Estimates for ideal, clean interfaces

LaRu2 (111)/AlN (0001)A stack by ML-predicted r²SCAN+rVV10 (remark: this method failed a lab check: work of separation) → interfacial work of separation 3.42 J m-2
RuSi (110)/Cu2ZnSiTe4 (110) stack by ML-predicted r²SCAN+rVV10 → interfacial work of separation 1.62 J m-2
Cu (111)/MgI2 (01-11) stack by ML-predicted r²SCAN+rVV10 (remark: this method failed a lab check: work of separation) → interfacial work of separation 0.57 J m-2
Ca2AsI (0001)/ZrS2 (0001) stack by ML-predicted r²SCAN+rVV10 → interfacial work of separation 0.17 J m-2
TbMg (111)/TmTl (111) stack by ML-predicted r²SCAN+rVV10 → interfacial work of separation 2.92 J m-2
Ru (0001)/CaHBr (001) stack by ML-predicted r²SCAN+rVV10 (remark: this method failed a lab check: work of separation) → interfacial work of separation 0.37 J m-2
LaCuO3 (11-20)/HfRu (110) stack by ML-predicted r²SCAN+rVV10 → interfacial work of separation 4.83 J m-2
NiSi (001)/LuMg (100) stack by ML-predicted r²SCAN+rVV10 → interfacial work of separation 3.79 J m-2
SrAl4O7 (001)/YF3 (010) stack by ML-predicted r²SCAN+rVV10 → interfacial work of separation 1.68 J m-2
ThNi2 (10-10)/CuAl (10-1) stack by ML-predicted r²SCAN+rVV10 → interfacial work of separation 4.22 J m-2
W (110) coating on Ni2Si (100) by ML-predicted r²SCAN+rVV10 (remark: this method has passed no lab check, and failed one on pairs that react) → interfacial work of separation 4.39 J m-2
ZrB2 (0001)/Sr2TiO4 (001) stack by ML-predicted r²SCAN+rVV10 (remark: this method failed a lab check: work of separation) → interfacial work of separation 1.11 J m-2